# Approximate values from a learned model for possibly hypothetical materials

Crystal	Space group	Method	Result
P6/mmm VB2(10-12) on Fm-3m HfC(100), fit 2	-	ML-r2SCAN+rVV10	smallest cross-interface atomic separation 1.8 angstrom
orthorhombic YTiSi2	Immm	ML-r²SCAN	C_abs/V of a small sphere in water (700–1350 nm) 5.4 μm²/μm³
monoclinic La4C3	C2/m	ML-r²SCAN	elastic stiffness constant C13 31 GPa
orthorhombic ZrNbB3	Cmcm	ML-r²SCAN	elastic stiffness constant C66 237 GPa
rhombohedral Ba4CoO6	R-3c	ML-r2SCAN+U	highest zone-center longitudinal optical phonon frequency 512 cm-1
tetragonal Ru3Cu4Ga	I4/mmm	ML-r²SCAN	ε″ (interband, 1.25 eV) 46
Y10Cr5Fe6Co9	P2/m	ML-r²SCAN	ε″ (interband, 0.5 eV) 55
PuSeO	Pnma	ML-r²SCAN	formation enthalpy with spin-orbit coupling -2.6 eV/atom
rhombohedral ZrSi2N4	R-3m	ML-r²SCAN	predicted lowest direct bandgap 2.1 eV
orthorhombic La2Zn5Al3	Ibam	ML-r²SCAN	ε″ (interband, 2 eV) 22
hexagonal Ru(0001)/trigonal CaMg2Bi2(0001) interface	-	ML-r2SCAN+rVV10	smallest cross-interface atomic separation 2.6 angstrom
orthorhombic Sr2GaSnN3	Pnma	ML-r2SCAN with spin–orbit coupling	SOC-induced valence-band spin splitting 0.0 meV
tetragonal ScRh2Zn	I4/mmm	ML-r²SCAN	elastic stiffness constant C33 237 GPa
tetragonal Cs2PuI2Br4	I4/mmm	ML-HSE06	predicted lowest direct bandgap 1.9 eV
tetragonal CdZr(SbO4)2	I-4m2	ML-r²SCAN	Debye temperature from the mean phonon frequency 696 K
tetragonal La2PdV4Ge3	P-4m2	ML-r²SCAN	θ_Debye 330 K